Estimates, from a fitted model

# ML-estimated elastic constant c12 [GPa]; ML-estimated Debye temperature [K]
Cs2Zn6S7 26 250
Nb0.51Zr0.49 100 190
Ti0.9V0.1 90 330
VCl 22 260
cubic Ta0.9708Mg0.0292 [No. 229] 160 260
potassium calcium fluoride (KCaF3) 23 420
ScFeS3 41 330
YSi2.4Ga9.6 48 300
nickel dihydride (NiH2) 100 590
Ag0.99Au0.01 90 220
Y3Ho4In2Pd4 56 210
ZnCdSb2F14 17 270
CrB1.9F0.1 110 900
Pd2VAl 140 260
Ta0.9W0.1 160 270
Gd0.4Nd0.6 24 160
La3MgNi2 40 190
BaPdF4 50 220
ZrC0.864N0.096 [Fm-3m] 110 680
Pr3Fe5S12 45 290
Ca0.081Cd0.0069Mg0.0621Al1.9Si3Fe2.925O12 110 710
F2 3.6 160
Ho4MgZrNi 34 200
Pd0.67Pt0.33 200 270